Within ML-r2SCAN, cubic Sc-Ru-Ga compound ScRuGa2 (Fm-3m, #225) is found to have a C11 of 159 GPa. Ta5Al4Ga (P4/mmm) was studied in ML-r2SCAN, where its C11 equals 230 GPa. Ti2ZnCu4Pd5S9 (P4/mmm) was studied in ML-r2SCAN, where its C11 equals 129 GPa. Within ML-r2SCAN, Ba3Ta2O8 (C2/c) is found to have a C11 of 121 GPa. trigonal Mg2Sc2Ga4Pd3Au (P-3m1, #164) was studied in ML-r2SCAN, where its C11 equals 185 GPa. Within ML-r2SCAN, tetragonal Ba-Ca-Y-Mg compound BaCaYMg9 (I4/mmm, #139) is found to have a C11 of 57 GPa. Within ML-r2SCAN, monoclinic Ca-La-Zr-Rh compound CaLa3Zr16Rh12 (Cm, #8) is found to have a C11 of 154 GPa. Within ML-r2SCAN, hexagonal titanium lanthanum phosphide Ti6La2P (P-62m, #189) is found to have a C11 of 131 GPa.